Ni(001)/NaCl(110) stack
functional: ML-r2SCAN+rVV10 with HSE06 band edges
n-SBH: 2.3 eV